Please note that all values here are machine-learned estimates of the indicated method's results, not actual calculations or measurements. Some random noise has been added.

ML-predicted r2SCAN puts the interface segregation energy (referenced to the dopant inside the semiconductor, negative if the best interface site attracts it) for an extra Ru atom between lattice sites at the Si(100) face beneath a layer of WNi4 (remark: an idealized interface) at -2.08 eV.
ML-predicted r2SCAN minimum segregation energy (interface minus semiconductor interior, at the most favourable site) for Ni at an interstitial site at the interface that Si(100) forms with Nb3Ge (remark: an idealized interface): about -1.61 eV.
ML-predicted r2SCAN best-site segregation energy for an extra C atom between lattice sites at the plane of contact between Nb3Ge (A15) and Ge(111) (remark: an idealized interface): about -4.3 eV.
As for Mg occupying one Si site in the interfacial region of YRh (relaxed from COD 2310893)/Si(100) (remark: an idealized interface), the interfacial segregation energy (energy at the preferred interface site, taking the semiconductor interior as zero) with ML-predicted r2SCAN comes out at about -3.4 eV.
We report the ML-predicted r2SCAN interface segregation energy (lowest-energy interface site minus semiconductor bulk site) for LaRh3 (relaxed from COD 1539391) on Si(111) with an interstitial S atom at the interface (remark: an idealized interface) as about -1.8 eV.
The table lists the ML-predicted r2SCAN interface segregation energy (lowest-energy interface site minus semiconductor bulk site) for substitutional Zn placed at the Ti2Ga3-on-Si(111) interface (remark: an idealized interface) as -2.0 eV.
When B on the Si sublattice at the Si(110) face beneath a layer of HfOs (remark: an idealized interface) is treated with ML-predicted r2SCAN, the segregation energy (best interface site versus semiconductor bulk, negative values favour pile-up) is about -0.7 eV.
According to ML-predicted r2SCAN, the dopant segregation energy (positive if the dopant prefers the semiconductor interior to every interface site) for a single F interstitial at the interface of Si3Ge(001) with an overlayer of a-Ga2O3 (remark: an idealized interface; a learned potential made the glass) equals -1.4 eV.
[ML-predicted r2SCAN] The interfacial segregation energy (energy at the preferred interface site, taking the semiconductor interior as zero) for a single Zn atom replacing Si at the boundary between Si(100) and a film of YH2 (remark: an idealized interface) is -1.54 eV.
For the segregation energy (minimum dopant energy over interface sites minus its energy within the semiconductor) for an interstitial Na atom sitting between the Y film and the Si(110) surface (remark: an idealized interface), the ML-predicted r2SCAN value is -2.8 eV.
The ML-predicted r2SCAN value of the interfacial dopant segregation energy for C at an interstitial site where a-PrYO3 meets Ge(100) (remark: an idealized interface; a learned potential made the glass) is about -2.1 eV.
We report the ML-predicted r2SCAN dopant segregation energy (positive if the dopant prefers the semiconductor interior to every interface site) for the ScPd3 (relaxed from COD 1523568)/Si(100) interface with a single Fe interstitial (remark: an idealized interface) as about -2.11 eV.
Going by ML-predicted r2SCAN, the bulk-to-interface segregation energy for the Ag/Ge(100) interface with a substitutional Be atom (remark: an idealized interface) should be -0.35 eV.
System: a single Mg atom replacing Si at the SiGe(110) face beneath a layer of Gd3Si5 (remark: an idealized interface); functional: ML-predicted r2SCAN; energy of segregation (dopant at the optimal interface site minus dopant in the semiconductor): -1.70 eV.
The segregation energy per dopant atom that ML-predicted r2SCAN assigns to Hf5Si3 on Si(111) with a substitutional N atom at the interface (remark: an idealized interface) is about -3.6 eV.
If you need the segregation energy (final minus initial energy as the dopant leaves the semiconductor interior for the best interface site) for a substitutional S atom at the boundary between Si(110) and a film of PdCu3 (relaxed from COD 5910109) (remark: an idealized interface), ML-predicted r2SCAN gives -2.32 eV.
